crystal & symmetry & case & method & remark & result \\
\hline
triclinic magnesium pyrovanadate & - & F-for-O substitution (F$_{O}$), Δμ at the growth limit of lowest defect ΔH$_f$ & ML-r2SCAN with HSE06 band edges & further charges may be stable & formation energy for E$_F$ in the middle of the band gap -0.13 eV \\
Pd (111) in contact with MgSiN$_2$ (010) (β-NaFeO2 type) & - & - & ML-r2SCAN+rVV10 & this method failed a lab check & interface separation energy 2.06 J m-2 \\
Mn$_3$Al$_3$SiSnGe$_2$O$_{14}$ & P4bm & - & ML-r²SCAN & - & total (electronic + ionic) dielectric constant 11.1 \\
Ru$_3$Cr$_{18}$Zn$_2$Mn & Pmmm & - & ML-r²SCAN & - & plasma energy 1.93 eV \\
amorphous Mg$_{22.9}$Si$_{12.5}$Ta$_{6.3}$O$_{47.8}$N$_{10.5}$ & - & - & ML-HSE & a learned potential made the glass & predicted E$_{gap}$ (incl. tail states) 4.28 eV \\
amorphous zinc germanium gallium oxide (Zn$_{0.37}$Ge$_{0.32}$Ga$_{0.31}$O$_{1.475}$) & - & - & ML-r2SCAN+rVV10 & a learned potential made the glass & gravimetric density 4.98 g/cc \\
HfRu/InGaAs$_2$ (110) & - & - & ML-r2SCAN with HSE06 band edges & this method failed a lab check & Schottky barrier height for electrons -0.16 eV \\
Ni$_3$Ta$_2$MgGe$_4$(0001) & P3$_1$12 & - & ML-r²SCAN & - & surface energy γ 1.33 J m-2 \\
MoNaK$_2$F$_6$ & Pca2$_1$ & - & ML-r2SCAN+U+rVV10 & - & formation enthalpy -3.00 eV per atom \\
Y2VO5 & C2/c & Y migration by the vacancy mechanism, charge: 3, path: the easiest & ML-r2SCAN+U on a learned potential's paths & - & migration barrier 1.78 eV \\
barium hexafluorotitanate (BaTiF$_6$) & R$\bar{3}$m & vanadium-for-Ti substitution & ML-HSE & further charges may be stable & (0/-1) level relative to the valence band maximum 4.74 eV \\
ZnYCa$_3$C$_{20}$ & Amm2 & - & ML-r²SCAN & - & shear elastic modulus 82 GPa \\